Machine-learning estimates, not calculations

We ran ML-estimated r2SCAN on N(i) [+1] in Sc2O3 (bixbyite) and found that its activation energy for migration is 1.55 eV.
When the Se_S substitutional defect next to interstitial N in 2H-WS2 (P63/mmc) is calculated with ML-estimated HSE06, the binding energy (positive if they attract) (Se_S(0) + N_i(-1) → Se_S–N_i(-1)) is -0.03 eV.